{"compound": "monoclinic Tm6As4Pd3S3", "space_group": "#14", "method": "ML-HSE06 hybrid DFT", "remark": "4f levels left out", "predicted band gap [eV]": 0.0}
{"compound": "orthorhombic ordered Cs1.5Na1.5TaPo2S2", "space_group": "#42", "method": "ML-HSE06 hybrid DFT", "predicted band gap [eV]": 1.8}
{"compound": "orthorhombic VBa3O6", "space_group": "#36", "method": "ML-HSE06 hybrid DFT", "predicted band gap [eV]": 1.4}
{"compound": "monoclinic Ge2Te3", "space_group": "#5", "method": "ML-GW (G0W0@r2SCAN)", "predicted band gap [eV]": 1.6}
{"compound": "monoclinic Bi4Mg2Ba3", "space_group": "#12", "method": "ML-HSE06 hybrid DFT", "predicted band gap [eV]": 0.0}
{"compound": "Li2CrF5", "space_group": "C2/c", "method": "ML-HSE06 hybrid DFT", "predicted band gap [eV]": 5.4}
{"compound": "AlGe2Si2As", "space_group": "P3m1", "method": "ML-G0W0 with spin-orbit coupling", "predicted band gap [eV]": 1.2}
{"compound": "SrCa3La2PtO8", "space_group": "Ima2", "method": "ML-HSE06 hybrid DFT", "predicted band gap [eV]": 3.2}